Compound  Space group  Method  Tensile surface stress averaged over directions [N/m]
(0 4 1)-oriented C<sub>3</sub>HfP<sub>4</sub> surface  Cmmm  ML-r²SCAN  0.60